1. Pt₂LuB [P6₂22]: ML-r²SCAN magnetic moment per atom 0.000 Bohr magnetons per atom